Task: estimate the ML-DFT (r2SCAN) result for orthorhombic LaMgNAl₂ (Imm2).
Answer: vF,rms 5.17 ×10⁵ m/s